Surrogate-model predictions

Crystal  Space group  System  Theory  Remark  Result
monoclinic gallium oxide  -  Cd substituting for Ga complexed with a Co interstitial defect (Cd_Ga–Co_i)  ML-predicted HSE  -  pairing energy (neutral defects, > 0 is attractive) 3.88 eV
CuAu-I ordered InGaAs2  P-4m2  Ba on In's site next to Be on Ga's site, an ordered alloy  ML-estimated HSE  shallow levels aren't counted  trap level Et − Ev (0/−1) 0.3 eV
diamond (carbon)  -  La at a substitutional site complexed with Pt at a substitutional site (La_C–Pt_C)  ML-predicted HSE  shallow levels aren't counted  trap depth Ec − Et (+1/0) 2.82 eV
IGZO  P2/m, #10  As substituting for Ga complexed with B substituting for Ga (As_Ga–B_Ga), chemically ordered alloy  surrogate HSE  shallow levels aren't counted  trap level Et − Ev (+2/0) 2.67 eV